Estimated by a model fitted to DFT

## TiO2 (I41/amd), F migration by the interstitial mechanism, anatase, charge -1
ML-estimated r2SCAN results
migration energy: 0.61 eV

## SiC, interstitially diffusing N carrying total charge -1, 3C
ML-estimated r2SCAN results
kinetic barrier to long-range diffusion: 2.34 eV

## ZrO2, +2 state of interstitial Ba, monoclinic
ML-r2SCAN results
energy barrier for diffusion (excluding formation): 2.06 eV

## CdTe (F-43m), B_int carrying total charge -1, zinc-blende
ML-estimated r2SCAN results
hopping barrier for long-range diffusion: 0.77 eV